ML-r²SCAN gives amorphous Fe54Co28Y18 (remark: a learned potential made the glass) a formation energy per atom of 0.1 eV/atom.
ML-r²SCAN gives the (001) RuCaMn2O6 surface [#12] (from the bulk band edges) a VBM depth below vacuum of 3.1 eV.
ML-r²SCAN gives a dilute Ba solute in Ga [P63/mmc] a solution energy relative to the elemental solute of 1.2 eV.
ML-r²SCAN gives Ti4Nb7Zn5Ga23Rh28 [Pnnm] an E_f of -0.7 eV/atom.
an ML model of a dielectric-dependent hybrid+SOC predicts that the β-Ga2O3/β-(Al0.75Ga0.25)2O3 heterojunction on β-AlIn0.5Ga0.5O3(010) (remark: this method failed a lab check) has a VBO (β-Ga2O3 relative to β-Al1.5Ga0.5O3) of 0.2 eV.
ML-r²SCAN predicts that the (201) Gd8O9Se3 surface [#11] has a surface energy of 0.8 J/m².
ML-r²SCAN gives the (10-12) Bi6RhBa2 surface [#164] a work function of 3.6 eV.
ML-r2SCAN+rVV10 predicts that I4/mmm MoSi2(001) on I41/amd TiO2(112), fit 2 (remark: this method failed a lab check) has an interfacial work of separation of 1.4 J/m².
ML-r²SCAN predicts that PbNa2TeO6 [#163] has a shear modulus G of 34 GPa.
ML-r2SCAN+rVV10 on a learned potential's paths predicts that interstitial Sb diffusion in GaGe3Sb [#74] (path: the easiest) has a migration energy barrier of 0.4 eV.
ML-r2SCAN+rVV10 gives the (101) face of Ca2SiS4 (calcium thiosilicate) [#62] (from the bulk band edges) a VBM depth below vacuum of 6.1 eV.
ML-r2SCAN+rVV10 predicts that the monolayer MoSe2/VS2 interface has a rigid work of separation of 0.4 J/m².
ML-r2SCAN with HSE06 band edges gives the point defect F_{O} in GaInO3 [#62] (in the growth environment that most promotes this defect) (remark: further charges may be stable) a defect formation energy at mid-gap of -1.3 eV.
ML-r2SCAN+rVV10, quasi-harmonic to first order predicts that Sc2GeTe4 [#12] has a r2SCAN-calculated average linear thermal expansivity at T = 300 K of 17 ppm/°C.
ML-r²SCAN gives YSF (yttrium sulfide fluoride) [#61] (remark: without LO-TO splitting) a highest-frequency Γ mode without LO–TO splitting of 420 cm^-1.
ML-r²SCAN gives the (31-1) BaZn15SiPd2 surface [#12] a surface energy of 0.9 J/m².
ML-RPBE predicts that the (111) Ru2GaRh3 surface [#92] has a RPBE-calculated hydrogen adsorption energy ΔE_H* of -0.5 eV.
ML-r²SCAN predicts that Mo2Tl4Al3K3O18 [#146] has a static dielectric constant of 12.
ML-r²SCAN gives Pb3Mg5Ba2 [#72] an E_f of -0.4 eV/atom.
ML-r²SCAN gives the (102) face of MnSi (manganese monosilicide) [#129] a surface energy of 1.5 J/m².
ML-r2SCAN+rVV10 with HSE06 band edges gives the cubic ScAl3(110)/rhombohedral AgScO2(01-12) interface, fit 2 (remark: this method failed a lab check) an n-type Schottky barrier of 0.9 eV.
ML-r2SCAN with hybrid band edges gives a-Al0.9Sr0.1O1.45 on Si (remark: a learned potential made the glass; this method failed a lab check) an electron barrier height of 1.6 eV.
ML-r2SCAN+rVV10 gives Ag2MgSiTe4 [I-42m] a hole mass of 0.6 mₑ.
ML-r²SCAN gives Ba2GeSi2 [#12] an unscreened plasma frequency of 2.4 eV.